Crystal & Space group & Functional & Bulk elastic modulus [GPa] \\
\hline
CaPd2AsP & I4mm & ML-r2SCAN & 107 \\